Estimates for ideal, clean interfaces

## hexagonal VB2(10-11) grown on cubic TiC(100)
ML-predicted r2SCAN+rVV10 results
work of separation: 2.5 J/m²